Surrogate-model predictions

crystal; symmetry; system; theory; result
o-HfO2; Pca21, #29; zirconium–lutetium defect pair (Zr_{Hf}–Lu_{Hf}); ML-predicted HSE06; binding energy Eb ((Lu_{Hf}–Zr_{Hf})′ formed from Lu_{Hf}′ + Zr_{Hf}^{×}, > 0 is attractive) 0 eV
alpha-Al2O3; R-3c, #167; phosphorus–hafnium defect pair (P_{O}–Hf_{Al}); ML-estimated HSE06; binding energy Eb (neutral pair from neutral constituents, > 0 is attractive) 4.06 eV
c-Si; -; manganese–phosphorus defect pair (Mn_{i}–P_{Si}); surrogate HSE06; binding energy Eb (neutral pair from neutral constituents, > 0 is attractive) 0.38 eV
wurtzite AlN; P63mc; interstitial K next to interstitial N; surrogate HSE06; binding energy Eb ((K_{i}–N_{i})^{•} formed from K_{i}^{•} + N_{i}^{×}, > 0 is attractive) 0.51 eV
3C-SiC; F-43m; Ga on C's site next to Ge on Si's site; ML-HSE06; binding energy Eb ((Ga_{C}–Ge_{Si})^{••} formed from Ga_{C}^{••} + Ge_{Si}^{×}, > 0 is attractive) 0.11 eV
bixbyite In2O3; Ia-3; C on In's site next to Ca on In's site; estimated HSE06; binding energy Eb (neutral pair from neutral constituents, > 0 is attractive) 2.96 eV
monoclinic ZrO2; P21/c, #14; titanium–lithium defect pair (Ti_{Zr}–Li_{Zr}); estimated HSE06; binding energy Eb ((Li_{Zr}–Ti_{Zr})^{×} formed from Li_{Zr}^{×} + Ti_{Zr}^{×}, > 0 is attractive) 0.34 eV